sodium silver zinc fluoride Na$_2$AgZn$_2$F$_7$ in P$\bar{4}$2$_1$m | ML-r²SCAN | mean longitudinal polar phonon 37 meV
Ba3Sn8Bi in P3m1 | ML-r²SCAN | longitudinal sound speed 2.9 km/s
Hf$_3$NiBi$_2$Pb$_2$O$_{12}$ in P1 | ML-r2SCAN+U+rVV10 | magnetisation 0.01 T
MgSrCa2Se4 in R32 | ML-r2SCAN+rVV10 and r2SCAN | highest polar longitudinal frequency 284 cm-1
a-Al$_{0.4}$Ti$_{0.34}$Pb$_{0.26}$O$_{1.54}$ | ML-r2SCAN+rVV10 (remark: a learned potential made the glass) | mean coordination of the cations 5.0
CdBe$_{16}$Si$_7$Te$_3$Se$_{28}$ in P2$_1$ | ML-r2SCAN+rVV10 and r2SCAN | elastic constant (C12) 32 GPa
nickel indium oxide NiIn$_2$O$_4$ in Fmmm, 300 K | ML-r²SCAN | heat capacity weighted anharmonic linewidth percent of frequency 1.8
Ca$_3$SbP in P2$_1$/c | ML-r2SCAN+rVV10 shifted to the HSE06 gap | estimated onset above band gap 0.19 eV
BaSrV2O6 in P63/mmc | ML-r²SCAN | spin polarisation of current 99 %
SrRu2(SeO3)4 in Imm2 | ML-r²SCAN | highest phonon frequency 855 cm-1
Zr8Sn16Ir8Pd7Pt in R3m | ML-r²SCAN | cohesive energy 5.4 eV/atom
C$_{13}$H$_{14}$Br$_2$V in C2/c | ML-r2SCAN+rVV10 | estimated least direct gap 2.0 eV
barium gold germanide BaAu$_6$Ge in R$\bar{3}$m | ML-r²SCAN | longitudinal sound speed 2.7 km/s
Ir$_2$BaSiP in I4mm | ML-r²SCAN | volume 20 Å³/atom
Y-Ni-W-Au compound Y$_7$Ni$_2$W$_7$Au$_8$ in Pbam | ML-r²SCAN | elastic constant (C11) 214 GPa
nickel aluminum chromium oxide Ni$_2$Al$_3$CrO$_8$ in R$\bar{3}$m | ML-r2SCAN+U | gap slope with pressure 1 meV/GPa
Ag$_2$Cu$_9$FeZn$_{12}$Y$_8$ in C2/m | ML-r²SCAN | magnetisation 0.02 T
Ga$_3$In$_2$Ti$_3$Y$_2$Sr$_5$ in Pnma | ML-r²SCAN | highest plasma frequency 1.4 eV
Ca$_4$H$_{14}$Br$_4$N$_2$Pt in P2$_1$/c | ML-r2SCAN + SOC | valence spin splitting coefficient α 0.000 eV Å
Ag2MnGeS4 in I-42m | ML-r²SCAN | highest longitudinal phonon frequency at gamma 388 cm-1
titanium zinc silicide TiZnSi$_2$ in P4/mmm | ML-r²SCAN | mean sound speed 4.2 km/s
monoclinic ScNbO$_4$ (010)/monoclinic MgV$_2$O$_6$ (201) | ML-r2SCAN+rVV10 with HSE06 band edges | conduction offset (film less substrate) 1.4 eV
Ir-Cu compound Ir$_3$Cu in Pmmn | ML-r²SCAN | absorption of a small sphere in water (400 to 700 nm) 8.1 μm²/μm³
K3CeU3S8 in R-3m | ML-r²SCAN | elastic constant (C44) 19 GPa
C$_8$H$_9$N$_3$ in P2$_1$/c | ML-HSE | refractive index 1.7
La-Zn-Rh compound LaZn$_4$Rh$_2$ in P4$_2$/mnm | ML-r²SCAN | reflectance (450 nm) 56 %
Ni-Pd-Au compound Ni$_8$Pd$_2$Au in C2/m | ML-r²SCAN | states at Fermi level with spin-orbit coupling 1.1 per eV per atom
Cr-Pd-Au compound CrPd$_6$Au in P4/mmm | ML-r²SCAN | log moment slope with log volume 0.7
C$_7$H$_8$BrCuGeO in C2/m | ML-r2SCAN+rVV10 shifted to the HSE06 gap | efficiency of an ideal solar cell 0.5 μm thick by direct absorption 1 %
Bi (0001)/Li$_2$CO$_3$ (001) (zabuyelite structure) | ML-r2SCAN+rVV10 (remark: this method failed a lab check) | work of adhesion (at most twice the metal's surface energy) 0.23 J/m²
C6H7ClO4 in P-1 | ML-r2SCAN+rVV10 shifted to the HSE06 gap | refractive index at long wavelengths 1.7
GeP$_2$Se$_3$S$_3$ in R3 | ML-r2SCAN+rVV10 and r2SCAN | elastic constant (C44) 9 GPa